Estimated by a model fitted to DFT

1. iridium(111) on a rutile-type osmium dioxide (101) substrate: surrogate r²SCAN+rVV10 (remark: this method has passed no lab check, and failed one on pairs that react) work of separation 2.5 J/m²
2. Sr(111) on SrMoO4(112) (scheelite structure): surrogate r²SCAN+rVV10 (remark: this method failed a lab check: a work of adhesion's change between two substrates) work of separation 0.9 J/m²
3. P63/mmc V2GaC(0001) on P63mc MoN(10-11): surrogate r²SCAN+rVV10 work of separation 4.9 J/m²
4. F-43m ZnSe(100) on Fm-3m CdF2(110): surrogate r²SCAN+rVV10 work of separation 1 J/m²
5. gold(001) on a ζ-Fe2N-type dimolybdenum carbide (101) substrate: surrogate r²SCAN+rVV10 (remark: this method has passed no lab check, and failed one on pairs that react) work of separation 3 J/m²
6. scandium trialuminide (110)/Co2FeAl(100): surrogate r²SCAN+rVV10 work of separation 4.3 J/m²
7. HfW2(100)/mercuric iodide (001): surrogate r²SCAN+rVV10 (remark: this method failed a lab check: work of separation) work of separation 2.2 J/m²
8. yttrium(0001) on a titanium dioxide (110) (rutile type) substrate: surrogate r²SCAN+rVV10 (remark: this method failed a lab check: a work of adhesion's change between two substrates) work of separation 3.7 J/m²
9. Pb(111) on Nb2C(01−12) (anti-CdI2 structure): surrogate r²SCAN+rVV10 (remark: this method has passed no lab check, and failed one on pairs that react) work of separation 2.1 J/m²
10. Ti2Se(010)/BaCu4S3(010): surrogate r²SCAN+rVV10 (remark: this method failed a lab check: work of separation) work of separation 1.4 J/m²
11. osmium(10-10)/Pt2Ge3(100): surrogate r²SCAN+rVV10 work of separation 3.7 J/m²
12. Nb(110) on Al-ended Nb2AlC(0001) (211 MAX structure): surrogate r²SCAN+rVV10 (remark: this method has passed no lab check, and failed one on pairs that react) work of separation 4.1 J/m²
13. Bi2Te2Se(0001)/CaAgAs(0001): surrogate r²SCAN+rVV10 work of separation 0.6 J/m²
14. gold(001) on a rock salt-type hafnium nitride (001) substrate: surrogate r²SCAN+rVV10 (remark: this method has passed no lab check, and failed one on pairs that react) work of separation 2.8 J/m²
15. Pmmn Cu3Ge(100) on P42/mnm IrO2(101): surrogate r²SCAN+rVV10 work of separation 2.5 J/m²
16. P-4m2 InGaP2(112) [zincblende (110)] on F-43m CdS(110): surrogate r²SCAN+rVV10 work of separation 1.4 J/m²
17. ScRh3(110)/PtAl(110): surrogate r²SCAN+rVV10 work of separation 3.8 J/m²
18. I-42m V3S(110) on R-3m NaRhO2(10-14): surrogate r²SCAN+rVV10 (remark: this method failed a lab check: work of separation) work of separation 3.1 J/m²
19. strontium stannate (010)/strontium peroxide (001): surrogate r²SCAN+rVV10 work of separation 0.7 J/m²
20. monoclinic molybdenum dioxide (010)/tetragonal lead titanate (100): surrogate r²SCAN+rVV10 (remark: this method failed a lab check: work of separation) work of separation 1.1 J/m²
21. titanium disilicide (010) [Fddd]/NdGa2(10-11): surrogate r²SCAN+rVV10 work of separation 2.2 J/m²
22. Fm-3m Ni(110) on Fm-3m Ca(111): surrogate r²SCAN+rVV10 work of separation 3.1 J/m²
23. titanium diantimonide (112)/cobalt monosilicide (111): surrogate r²SCAN+rVV10 work of separation 2.5 J/m²
24. titanium aluminide (101) on a TiAl-terminated antiperovskite-type Ti3AlN(001) substrate: surrogate r²SCAN+rVV10 (remark: this method has passed no lab check, and failed one on pairs that react) work of separation 3.1 J/m²
25. cesium(100)/TaNi3(010): surrogate r²SCAN+rVV10 work of separation 1.4 J/m²
26. palladium(001) on a B-terminated aluminium diboride-type tantalum diboride (0001) substrate: surrogate r²SCAN+rVV10 (remark: this method has passed no lab check, and failed one on pairs that react) work of separation 4 J/m²
27. divanadium carbide (110)/tantalum nitride (10-10) [P-62m]: surrogate r²SCAN+rVV10 work of separation 4.8 J/m²
28. cerium(111) on a titanium disilicide (001) (C54 type) substrate: surrogate r²SCAN+rVV10 (remark: this method has passed no lab check, and failed one on pairs that react) work of separation 2.7 J/m²
29. tantalum(110)/hafnium dodecaboride (100): surrogate r²SCAN+rVV10 work of separation 5.5 J/m²
30. P4/mbm YB4(100) on Im-3m Mo(110): surrogate r²SCAN+rVV10 work of separation 3.1 J/m²
31. Pm-3m LaZn(110) on P2/c Lu2WO6(101): surrogate r²SCAN+rVV10 (remark: this method failed a lab check: work of separation) work of separation 1.7 J/m²
32. Ti6Ge5(010)/potassium selenide (110): surrogate r²SCAN+rVV10 (remark: this method failed a lab check: work of separation) work of separation 1 J/m²